Approximate values: calculated results with some random noise added.

For the segregation energy per defect of a Σ5(310) grain boundary in Mo with S for its roomy atom, approximate LDA (Quantum ESPRESSO, on a learned potential's structure, mesh ang: 32) yields -2.57 eV.
If approximate HSE06 is used for diffusion of Ga-site Mg via Ga vacancies in β-Ga2O3 (q = -4) (remark: The guest and the vacancy have formal charges of one sign, so they may repel, and be kept together only by the definition), the resulting top of the highest hop in which the guest moves is about 2.0 eV.
Question: For nickel containing dissolved strontium at 700 kelvin, what is the segregation energy at the deepest site in approximate r²SCAN? Answer: -2.3 eV.
Modelling Ta hopping between interstitial positions in bixbyite In2O3 (q = +5) (remark: In r2SCAN a form with the displaced host atom further from the guest, or the host further rearranged, lies up to 1.2 eV below the lowest compact form) with approximate HSE06, one finds that the migration barrier (in all three dimensions) is about 1.75 eV.
Our approximate PBE0 estimate of the binding energy (positive if they attract) (Al_Y(0) + F_O(0) → Al_Y–F_O(0)) for the F-Al pair (F_O–Al_Y) in bixbyite Y2O3 is about 0.43 eV.
The unrelaxed work of separation that approximate r²SCAN assigns to crystalline Zr3TiN4 on an a-HfO2 substrate, interfacial oxygen 7 nm⁻² (remark: a learned potential made the glass) is about 4.65 J/m².
